monoclinic YTaO$_4$(010) grown on cubic GaAs(111)B / ML-r2SCAN+rVV10 / shortest distance across 2.00 Å
trigonal La$_2$O$_3$(0001) grown on cubic ZrO$_2$(111) / ML-r2SCAN+rVV10 / shortest distance across 2.07 Å
cubic Fe(111) grown on hexagonal Nb$_2$GaC(0001) / ML-r2SCAN+rVV10 / shortest distance across 2.44 Å
orthorhombic Sc$_2$Te$_3$(001) grown on cubic Y$_2$O$_3$(110) / ML-r2SCAN+rVV10 / shortest distance across 1.92 Å
F-43m GaAs(100) on P42/mnm ZnSb2O6(101) / ML-r2SCAN+rVV10 / shortest distance across 1.85 Å
P-3m1 HfS2(0001) on Pmc21 AlInN2(010) [wurtzite (10-10)] / ML-r2SCAN+rVV10 / shortest distance across 2.78 Å
hexagonal CrSb(10$\bar{1}$1) grown on hexagonal Sc$_2$O$_2$S(0001) / ML-r2SCAN+rVV10 / shortest distance across 1.96 Å
hexagonal ZrNi$_3$(10$\bar{1}$0) grown on L10 MnPt(110) / ML-r2SCAN+rVV10 / shortest distance across 2.46 Å
Pa-3 PdAs2(100) on Pa-3 RuS2(100) / ML-r2SCAN+rVV10 / shortest distance across 2.34 Å
rock-salt LiF(100) grown on MoSi2-type TaNi$_2$(001) / ML-r2SCAN+rVV10 / shortest distance across 2.12 Å
fcc Al(111) grown on cubic GaP(111)B, coincidence cell 2 / ML-r2SCAN+rVV10 / shortest distance across 2.41 Å
tetragonal TiAl(001) grown on hexagonal ZnS(10$\bar{1}$0) [4H polytype] / ML-r2SCAN+rVV10 / shortest distance across 2.41 Å
orthorhombic Ca$_2$Sn(101) grown on cubic Sc$_2$O$_3$(110) / ML-r2SCAN+rVV10 / shortest distance across 2.23 Å
P6/mmm TaB2(10-11) on P6/mmm NbB2(0001), fit 2 / ML-r2SCAN+rVV10 / shortest distance across 2.23 Å
cubic BaSnO$_3$(110) grown on cubic BaSnO$_3$(110), coincidence cell 2 / ML-r2SCAN+rVV10 / shortest distance across 2.04 Å
tetragonal AgGaS$_2$(101) grown on orthorhombic PtO$_2$(010) / ML-r2SCAN+rVV10 / shortest distance across 1.85 Å
tetragonal LaOF(001) grown on hexagonal BN(0001) / ML-r2SCAN+rVV10 / shortest distance across 2.45 Å
monoclinic NbAs$_2$(20$\bar{1}$) grown on cubic KHgF$_3$(110) / ML-r2SCAN+rVV10 / shortest distance across 1.84 Å
hexagonal VP(10$\bar{1}$0) grown on orthorhombic ScAlN$_2$(100) [wurtzite (11-20)] / ML-r2SCAN+rVV10 / shortest distance across 1.79 Å
cubic BaSe(100) grown on pyrite CoS$_2$(100) / ML-r2SCAN+rVV10 / shortest distance across 3.08 Å
BaAgP(0001) on a Tl₂PtCl₆(111) substrate / ML-r2SCAN+rVV10 / shortest distance across 2.97 Å
tetragonal Dy$_2$O$_2$Te(101) grown on hexagonal MoTe$_2$(0001) / ML-r2SCAN+rVV10 / shortest distance across 3.29 Å
rock-salt MgO(100) grown on cubic K$_2$PdCl$_6$(110) / ML-r2SCAN+rVV10 / shortest distance across 2.75 Å
tetragonal TeO$_2$(110) grown on monoclinic Ta$_2$O$_5$(100) / ML-r2SCAN+rVV10 / shortest distance across 2.04 Å
rock-salt NiO(100) grown on cubic BaZrO$_3$(100) / ML-r2SCAN+rVV10 / shortest distance across 2.12 Å
cubic SrSe(100) grown on orthorhombic Ca$_3$VN$_3$(100) / ML-r2SCAN+rVV10 / shortest distance across 2.62 Å
Cmcm Ca3VN3(001) on C2/m Al2O3(100) / ML-r2SCAN+rVV10 / shortest distance across 2.00 Å
D0a TaNi$_3$(001) grown on bcc Mo(110) / ML-r2SCAN+rVV10 / shortest distance across 2.42 Å
trigonal BaMg$_2$As$_2$(0001) grown on orthorhombic perovskite NaMgF$_3$(001) / ML-r2SCAN+rVV10 / shortest distance across 1.97 Å
tetragonal Mo$_5$Si$_3$(100) grown on orthorhombic SrZrO$_3$(010), coincidence cell 2 / ML-r2SCAN+rVV10 / shortest distance across 1.99 Å
I-42d MgGeP2(001) on Pm-3m SrTiTe3(110), fit 4 / ML-r2SCAN+rVV10 / shortest distance across 2.40 Å
tetragonal NbAs(001) grown on orthorhombic SrSnO$_3$(010) / ML-r2SCAN+rVV10 / shortest distance across 2.02 Å